amorphous germanium-phosphorus-selenium (33 at.% Ge, 45 at.% P and 22 at.% Se) by ML-r2SCAN+rVV10 (remark: a learned potential made the glass) => ρ 3.94 g/cc
CsK7Pu12Sc4O48 (R-3m) by ML-r2SCAN => effective mass of holes 9.1 m₀
Te2RhW3S6 (P212121) by ML-G0W0 with spin-orbit coupling => estimated energy band gap 0.71 eV
fluorite-type SrF2(111) with a Pt3Sn(111) overlayer by ML-r2SCAN+rVV10 with HSE06 band edges => n-type barrier height 4.11 eV